Cs2Mg2BrCl5 in Amm2 by ML-r²SCAN + spin-orbit coupling => spin-splitting coefficient α_CB 0.0767 eV Å
rhombohedral InKO₂ in No. 166 by ML-r²SCAN + spin-orbit coupling => spin-splitting coefficient α_CB 0.0000 eV Å
KAc4BiO8 in Cmmm by ML-r²SCAN + spin-orbit coupling => spin-splitting coefficient α_CB 0.0000 eV Å
orthorhombic Co₂ZnO₃ in No. 25 by ML-r²SCAN + spin-orbit coupling => spin-splitting coefficient α_CB 0.0529 eV Å
tetragonal HgCu₂Br₄ in No. 121 by ML-r²SCAN + spin-orbit coupling => spin-splitting coefficient α_CB 0.1282 eV Å
trigonal Mg₂Po₈As₆Pb₃ in No. 143 by ML-r²SCAN + spin-orbit coupling => spin-splitting coefficient α_CB 0.9860 eV Å
LiI in Fm-3m by ML-r²SCAN + spin-orbit coupling => spin-splitting coefficient α_CB 0.0000 eV Å
orthorhombic In₂AlNa₃H₆F₁₄ in No. 62 by ML-r²SCAN + spin-orbit coupling => spin-splitting coefficient α_CB 0.0000 eV Å
monoclinic Sn₃Te₂I₂ in No. 13 by ML-r²SCAN + spin-orbit coupling => spin-splitting coefficient α_CB 0.0000 eV Å
monoclinic TlSbGeS₃ in No. 11 by ML-r²SCAN + spin-orbit coupling => spin-splitting coefficient α_CB 0.0000 eV Å
trigonal HgBeRb₃CsF₈ in No. 164 by ML-r²SCAN + spin-orbit coupling => spin-splitting coefficient α_CB 0.0000 eV Å
monoclinic Zr₂CsBr₉ in No. 13 by ML-r²SCAN + spin-orbit coupling => spin-splitting coefficient α_CB 0.0000 eV Å
cubic Al₇TbLa₂Ac₆O₂₄ in No. 221 by ML-r²SCAN + spin-orbit coupling => spin-splitting coefficient α_CB 0.0000 eV Å
Rb2Ag3InO4 in Pnnm by ML-r²SCAN + spin-orbit coupling => spin-splitting coefficient α_CB 0.0000 eV Å
cubic GaAgCs₂F₆ in No. 225 by ML-r²SCAN + spin-orbit coupling => spin-splitting coefficient α_CB 0.0000 eV Å
hexagonal PbK₂O₃ in No. 194 by ML-r²SCAN + spin-orbit coupling => spin-splitting coefficient α_CB 0.0000 eV Å
orthorhombic Sr₄BHN₄ in No. 63 by ML-r²SCAN + spin-orbit coupling => spin-splitting coefficient α_CB 0.0000 eV Å
trigonal K₃As₅O₉ in No. 157 by ML-r²SCAN + spin-orbit coupling => spin-splitting coefficient α_CB 0.0771 eV Å
rhombohedral K₂PtCl₆O₁₈ in No. 148 by ML-r²SCAN + spin-orbit coupling => spin-splitting coefficient α_CB 0.0000 eV Å
rhombohedral V₂Cd₂SrO₈ in No. 148 by ML-r²SCAN + spin-orbit coupling => spin-splitting coefficient α_CB 0.0000 eV Å
monoclinic CaLiKCl₄ in No. 11 by ML-r²SCAN + spin-orbit coupling => spin-splitting coefficient α_CB 0.0000 eV Å
rhombohedral C₁₅H₁₉NO₂Te in No. 148 by ML-r²SCAN + spin-orbit coupling => spin-splitting coefficient α_CB 0.0000 eV Å
trigonal Sc₃TlS₅ in No. 159 by ML-r²SCAN + spin-orbit coupling => spin-splitting coefficient α_CB 0.0926 eV Å
tetragonal Hf₂Bi₂O₅S₂ in No. 139 by ML-r²SCAN + spin-orbit coupling => spin-splitting coefficient α_CB 0.0000 eV Å
rhombohedral LiAg₃S₂ in No. 166 by ML-r²SCAN + spin-orbit coupling => spin-splitting coefficient α_CB 0.0000 eV Å
LuWO4Br in P4/nmm by ML-r²SCAN + spin-orbit coupling => spin-splitting coefficient α_CB 0.0000 eV Å
orthorhombic NbLiO₃ in No. 62 by ML-r²SCAN + spin-orbit coupling => spin-splitting coefficient α_CB 0.0000 eV Å
orthorhombic InSeO₃Cl in No. 61 by ML-r²SCAN + spin-orbit coupling => spin-splitting coefficient α_CB 0.0000 eV Å
rhombohedral Ag₃Nb₂IF₁₈ in No. 148 by ML-r²SCAN + spin-orbit coupling => spin-splitting coefficient α_CB 0.0000 eV Å
monoclinic NaXe₃F₁₂As in No. 4 by ML-r²SCAN + spin-orbit coupling => spin-splitting coefficient α_CB 0.0773 eV Å
triclinic BiAg₃La₂Ca₃F₁₈ in No. 2 by ML-r²SCAN + spin-orbit coupling => spin-splitting coefficient α_CB 0.0000 eV Å
hexagonal AlKPo₂ in No. 194 by ML-r²SCAN + spin-orbit coupling => spin-splitting coefficient α_CB 0.0000 eV Å